Estimated by a model fitted to DFT

Within estimated HSE06, the H interstitial immediately neighbouring a single Na atom replacing Si in β-Si3N4 is found to have a complex binding energy, Na_Si(-2) + H_i(+1) → Na_Si–H_i(-1) of 2.58 eV.
The nearest-neighbour pair of Mn substituting for Ga and S on the N sublattice in wurtzite GaN was studied in ML-estimated HSE06 (remark: shallow levels aren't counted), where its transition level above valence band (+2/+1) equals 0.26 eV.
F interstitial carrying total charge +1 in SiC in F-43m (3C) was studied in ML-estimated r2SCAN, where its migration enthalpy equals 2.4 eV.
Sc substituting for Si as a nearest neighbour of the Re-on-Si substitution in α-quartz SiO2 was studied in estimated HSE06, where its pair binding energy at total charge 0 equals 1.25 eV.
Within ML-HSE06, a complex of a Hf atom occupying a B site and Mg replacing a B atom in bulk hexagonal BN is found to have a binding energy (attraction positive) for Hf_B(+1) + Mg_B(+1) → Hf_B–Mg_B(+2) of 0.57 eV.
Sc at a site normally held by Al adjacent to substitutional Ba on the Al site in α-Al2O3 in R-3c was studied in ML-estimated HSE06 (remark: shallow levels aren't counted), where its position of the +2/+1 level above the VBM equals 0.28 eV.
Within estimated HSE06, the nearest-neighbour pair of Sc on the Al sublattice and Be on the Al sublattice in wurtzite AlN (remark: shallow levels aren't counted) is found to have a (0/-1) level measured from the valence band maximum of 1.04 eV.
Within ML-estimated HSE06, La on Hf's site next to Mo on Hf's site in monoclinic HfO2 is found to have a reaction energy gain for La_Hf(-1) + Mo_Hf(+2) → La_Hf–Mo_Hf(+1) of 0.67 eV.